Estimates from a network trained on simulations for materials that may not exist.

We ran an ML model of a dielectric-dependent hybrid with spin–orbit coupling on the β-Al₁.₂₅In₀.₂₅Ga₀.₅O₃–β-AlIn₀.₅Ga₀.₅O₃ heterointerface on a (001) β-Ga₂O₃ substrate (remark: this method failed a lab check) and found that its hole barrier from β-Al₁.₂₅In₀.₂₅Ga₀.₅O₃ into β-AlIn₀.₅Ga₀.₅O₃ is -0.27 eV.